Machine-learning estimates:

## BiAs<sub>3</sub>Se<sub>6</sub> (R-3m, no. 166), diffusion of interstitial selenium, path: the easiest
ML-r2SCAN+rVV10 on a learned potential's paths results
barrier height for migration: 0.39 eV